{"formula": "La5PdAs6", "sg": "Pmma", "xc": "ML-r2SCAN", "ωp [eV]": 2.41}
{"formula": "Al3Ga3Ru2Rh4", "sg": "P4/mmm", "xc": "ML-r2SCAN", "bulk resistivity at room temperature [micro-ohm cm]": 6.0}
{"formula": "Ni3Ga", "sg": "P4/mbm", "case": "(001) surface", "xc": "ML-r2SCAN", "surface formation energy [J/m2]": 2.21}
{"formula": "δ-Ni2Si(001) on top of hexagonal WC(10-10)", "xc": "ML-r2SCAN+rVV10", "remark": "this method failed a lab check", "work of separation [J/m2]": 4.23}
{"formula": "Zr2NbN2", "sg": "C2/c", "case": "(31-1) surface", "xc": "an ML model of the study of adsorption in HSE06 (starting from r2SCAN+rVV10's structures)", "ΔE_ads(CO) at the HSE06 level [eV]": -3.15}
{"formula": "Au5Sn on 6H-SiC(0001)", "xc": "ML-r2SCAN", "energy per unit interface area [J/m2]": 1.15}
{"formula": "amorphous In52Mo32Ge11Al5 oxide", "xc": "ML-r2SCAN with HSE06's shift", "remark": "a learned potential made the glass; this method failed a lab check", "predicted Tauc gap [eV]": 3.67}
{"formula": "fcc Pd(111) on top of trigonal HfSe2(0001)", "xc": "ML-r2SCAN+rVV10", "remark": "this method failed a lab check", "work of separation [J/m2]": 1.18}
{"formula": "KNbO3/AgNbO3 grown on K0.5Ag0.5TaO3(001)", "xc": "an ML model of a dielectric-dependent hybrid with spin–orbit coupling", "remark": "this method failed a lab check", "conduction band step from KNbO3 to AgNbO3 [eV]": 0.02}
{"formula": "PaZrTc2", "sg": "Fm-3m", "xc": "ML-r2SCAN", "predicted energy band gap [eV]": 0.00}
{"formula": "P42/mnm RuO2(110) on I4/mmm La2O2Se(101)", "xc": "ML-r2SCAN+rVV10", "remark": "this method failed a lab check", "work of separation [J/m2]": 1.00}
{"formula": "TaSi2", "sg": "Cmcm", "case": "(021) surface", "xc": "ML-BEEF-vdW, on RPBE's structures", "ΔE_CO* (BEEF-vdW) [eV]": -1.12}
{"formula": "Hf3Mg7Nb2N12", "sg": "R3m", "xc": "ML-r2SCAN", "predicted energy band gap [eV]": 0.82}
{"formula": "MnGaPd2As4", "sg": "I-42m", "case": "(103) facet", "xc": "ML-r2SCAN", "surface formation energy [J/m2]": 0.66}
{"formula": "SrHf(VO4)2", "sg": "P-3", "xc": "ML-r2SCAN+U", "average electron effective mass [m₀]": 1.89}
{"formula": "In0.75Al0.25As0.5P0.5/AlGaAs (Al content 68.75%) grown on InP(001)", "xc": "ML-HSE06 with spin–orbit coupling", "remark": "this method failed a lab check", "valence band step from Al0.6875Ga0.3125As to In0.75Al0.25As0.5P0.5 [eV]": -0.13}
{"formula": "CaNi2F6", "sg": "Pbcn", "xc": "ML-r2SCAN", "mh* [m₀]": 20.7}
{"formula": "cubic HfB12(100) on top of fcc Ag(111)", "xc": "ML-r2SCAN+rVV10", "remark": "this method failed a lab check", "work of separation [J/m2]": 2.14}
{"formula": "ErCu(SeO3)2Cl", "sg": "P21/c", "xc": "ML-r2SCAN", "mh* [m₀]": 15.2}
{"formula": "CdAl2Se4 (cadmium aluminum selenide)", "sg": "I-4", "case": "(001) facet", "xc": "ML-r2SCAN", "surface formation energy [J/m2]": 0.63}
{"formula": "MgBe7C8O24", "sg": "P-1", "xc": "ML-r2SCAN+U", "average electron effective mass [m₀]": 3.0}
{"formula": "amorphous Si14Se48S38", "xc": "ML-r2SCAN+rVV10", "remark": "a learned potential made the glass", "mass density [g/cm3]": 3.04}
{"formula": "UWC2", "sg": "Pnma", "case": "(011) facet", "xc": "ML-PBEsol", "vacuum work function [eV]": 2.68}
{"formula": "Er2MoO6", "sg": "P2/c", "xc": "ML-r2SCANh", "remark": "without LO-TO splitting", "highest Γ-point phonon frequency [1/cm]": 857}